These calculated values have been blurred a little, so none is exact

GaSb, 0 state of N_i, zinc-blende, unpaired electrons: 1 by approximate HSE06 (remark: The search reached its limit of time before it had tried every likely hop, so a lower path is likelier than usual; The final single points moved r2SCAN's barrier by +0.23 eV, so it depends on the k-points, or on which electronic state a run finds) -> kinetic barrier to long-range diffusion (in all three dimensions) 0.65 eV
HfZrO4 in Pc, Al_Zr-Ga_Hf pair, an ordered alloy by approximate HSE06 (remark: the host may rearrange around Al_Zr–Ga_Hf(+1); the host may rearrange around Ga_Hf(+1)) -> binding energy of the complex formed via Al_Zr(0) + Ga_Hf(+1) → Al_Zr–Ga_Hf(+1) 1.35 eV
polar orthorhombic HfO2, complex of a Sc_Hf substitution and Sr at a Hf site by approximate HSE06 (remark: the host may rearrange around Sc_Hf–Sr_Hf(+2); the host may rearrange around Sc_Hf(+1); the host may rearrange around Sr_Hf(+2)) -> binding energy evaluated at the host's own trapped hole's level 0.18 eV
β-Si3N4, He in interstitial configuration in the 0 charge state by approximate HSE06 -> migration barrier (along [0 0 1]) 0.01 eV